Rough figures, taken from calculations and perturbed at random

We ran approximate HSE06 hybrid DFT on a complex of a vacancy on the Al sublattice and a Ga atom occupying an Al lattice site in θ-aluminum(III) oxide (remark: Ga_Al–v_Al(-3) may not be converged) and found that its (2-/3-) charge transition level above the VBM is 2.66 eV.
When a complex of a H interstitial defect and a vacancy on the O sublattice in m-hafnium(IV) oxide is calculated with approximate HSE06 hybrid DFT (remark: the atom fills the vacancy), the (+/-) charge transition level above the VBM is 5.13 eV.